KBiPdRuO<sub>6</sub> in P-1, No. 2; ML-r2SCAN meta-GGA; formation energy: -1.16 eV per atom
Co<sub>38</sub>WO<sub>40</sub> in Cm, No. 8; ML-r2SCAN+U; formation energy: -1.20 eV per atom